Machine-learning estimates for materials that may not exist

formula & space group & system & functional & remark & result \\
\hline
trigonal La$_{2}$O$_{2}$S(0001) with an orthorhombic ThSe$_{2}$(101) overlayer & - & - & ML-r2SCAN+rVV10 with HSE06 band edges & - & valence band offset of ThSe$_{2}$ with respect to La$_{2}$O$_{2}$S 1.02 eV \\
interface of Ga$_{0.25}$In$_{0.75}$As with In$_{0.1875}$Al$_{0.8125}$As$_{0.8125}$Sb$_{0.1875}$, strained to InP (001) & - & - & ML-HSE06+SOC & this method failed a lab check & valence band offset of In$_{0.75}$Ga$_{0.25}$As with respect to In$_{0.1875}$Al$_{0.8125}$As$_{0.8125}$Sb$_{0.1875}$ 0.24 eV \\
interface of Zn$_{0.75}$Cd$_{0.25}$Se$_{0.6875}$Te$_{0.3125}$ with Hg$_{0.125}$Zn$_{0.625}$Mg$_{0.25}$Se, strained to GaAs (001) & - & - & ML-HSE06+SOC & this method failed a lab check & conduction band offset of Hg$_{0.125}$Zn$_{0.625}$Mg$_{0.25}$Se with respect to Zn$_{0.75}$Cd$_{0.25}$Se$_{0.6875}$Te$_{0.3125}$ -0.17 eV \\
ScB2 on AlN(0001) & - & - & ML-r2SCAN with HSE06 band edges & this method failed a lab check & Schottky barrier to the conduction band 3.45 eV \\
NaDyPd6O8 & Pm-3 & - & ML-r²SCAN & - & incompressibility 182 GPa \\
BaSiSe$_{3}$(110) surface & C2/m, No. 12 & from the bulk band edges & ML-HSE & - & E$_{vac}$ − E$_{VBM}$ 5.81 eV \\
aluminum phosphide (AlP) & F$\bar{4}$3m, No. 216 & silicon replacing phosphorus & ML-HSE & further charges may be stable & (0/−) charge transition level above the VBM 0.80 eV \\
Te$_{2}$Se & P6$_{3}$mc, No. 186 & fluorine replacing selenium & ML-HSE & further charges may be stable & (+/0) charge transition level above the VBM 0.78 eV \\
orthorhombic Rb$_3$KBr$_4$ & #65 & interstitial K (K$_{\mathrm{i}}$) & ML-r2SCAN+rVV10 with HSE06 band edges & further charges may be stable & (0/−) charge transition level above the VBM 5.44 eV \\
RbClF & I4/mmm, No. 139 & - & ML-r²SCAN & without LO-TO splitting & highest optical phonon frequency at Γ 357 cm^-1 \\
Sc$_{2}$PtS$_{4}$(12$\bar{1}$) surface & P$\bar{1}$, No. 2 & from the bulk band edges & ML-r2SCAN+rVV10 & - & E$_{vac}$ − E$_{VBM}$ 5.65 eV \\
Mg$_{3}$LaB$_{6}$As$_{4}$ & Pma2, No. 28 & - & ML-r2SCAN+rVV10 & - & incompressibility 97 GPa \\